Estimated by a model fitted to DFT

Calculations on Y atom at an interstitial site in charge state +3 in Si2N2O (Cmc21) (orthorhombic) with ML-HSE06 yield a rate-limiting migration barrier of 1.3 eV.
Calculations on Pt-site Ta with an adjacent Pt vacancy in fcc Pt with ML-r2SCAN yield a migration barrier of 1.42 eV.
With ML-r2SCAN, we obtain for Ga in interstitial configuration carrying total charge +1 in ZnTe (zinc-blende) an energy barrier for diffusion (excluding formation) of 1.02 eV.
With ML-estimated r2SCAN, we obtain for vacancy-mediated vanadium diffusion on the silicon sublattice in diamond-cubic Si (Fd-3m) (+1 charge state) a migration barrier of 1.75 eV.
With ML-HSE06, we obtain for the interstitial Fe atom in the +2 charge state in ZrSiO4 (zircon-type) a long-range migration barrier of 0.62 eV.
With ML-r2SCAN, we obtain for N hopping via vacancies in SiC (P63mc) (4H, on C's site, paired with a vacancy of C, charge +1) a long-range migration barrier of 4.06 eV.
With surrogate HSE06, we obtain for Au interstitial in the -1 charge state in GaP (zinc-blende) a long-range migration barrier of 0.72 eV.
With ML-predicted r2SCAN, we obtain for Nb in interstitial configuration in the +2 charge state in YOF (rhombohedral) a migration barrier of 1.97 eV.